Calculated results with some random noise added

{"formula": "wurtzite GaN", "sg": "P63mc", "case": "1NN complex of Cd at a site normally held by Ga with one Cd atom in place of a host Ga atom", "xc": "approximate HSE06", "ε(0/-1) − E_V [eV]": 0.42}
{"formula": "w-AlN", "case": "Be on Al's site next to Mg on Al's site", "xc": "approximate HSE06", "0/-1 level relative to the VBM [eV]": 0.87}
{"formula": "baddeleyite-type HfO2", "case": "nearest-neighbour pair of one In atom in place of a host Hf atom and Mg at a site normally held by Hf", "xc": "approximate HSE06", "remark": "the host may rearrange around In_Hf–Mg_Hf(+1); the host may rearrange around In_Hf–Mg_Hf(0)", "transition level above valence band (+1/0) [eV]": 0.2}
{"formula": "monoclinic ZrO2", "case": "C_O-Mg_Zr complex", "xc": "approximate HSE06", "remark": "the host may rearrange around C_O–Mg_Zr(+6); C_O–Mg_Zr(+6) may not be converged", "+6/+4 thermodynamic level (from VBM) [eV]": 0.23}
{"formula": "bixbyite In2O3", "case": "Mg at an In site next to a Mo_In substitution", "xc": "approximate HSE06", "remark": "at or just beyond a band edge in HSE06", "energy of the +1/0 transition above the valence band top [eV]": 3.22}
{"formula": "α-quartz SiO2", "case": "Al_Si-C_O complex", "xc": "approximate HSE06", "remark": "Al_Si–C_O(+3) may not be converged", "+3/+1 ionization level above the VBM [eV]": 1.81}